Output of a DFT surrogate for possibly hypothetical materials

Q: What does ML-r2SCAN give for orthorhombic BiPd (111) (Cmcm, #63)?
A: The work function φ is 4.28 eV.

Q: What does ML-r2SCAN give for hexagonal Co2Fe4SSe5 (11-21) (P-6m2, #187)?
A: The specific surface energy is 0.43 J/m².

Task: estimate the ML-r2SCAN result for rhombohedral ZrTiC2 (R-3m, #166).
Answer: electron-phonon resistivity at 300 K 15.6 uOhm cm

Task: estimate the ML-HSE06 with spin-orbit coupling result for monoclinic ZrNiPd (C2/m, #12).
Answer: estimated E_gap 0.00 eV

Q: What does ML-r2SCAN give for V_{Si} (q = 0) in triclinic yttrium orthosilicate (P-1, #2) (Si-rich)?
A: The E_form is 13.02 eV.

Q: What does ML-r2SCAN+rVV10 with HSE06 band edges give for Fd-3m Si(111) on Pn-3m Ag2O(100)?
A: The valence-band edge of Si above that of Ag2O is 0.64 eV.

Q: What does ML-r2SCAN give for Ca5Ga9Pt10 (Cm)?
A: The heat of formation is -0.93 eV/atom.

Q: What does ML-r2SCAN give for a neutral Po vacancy in Y7Po (Cmcm) (Po-rich)?
A: The E_form is 3.73 eV.